At the ML model of a dielectric-dependent hybrid + spin-orbit coupling level, β-Al0.75Ga1.25O3/β-AlGaO3 on β-Al0.75In0.25GaO3(001) (remark: this method failed a lab check) shows a valence band offset (first layer relative to the second layer) of 0.06 eV.

At the ML-r²SCAN level, the amorphous HfSiO4–crystalline Zr3MoC4 interface (remark: a learned potential made the glass; this method failed a lab check) shows an effective work function of the metal on the dielectric of 4.35 eV.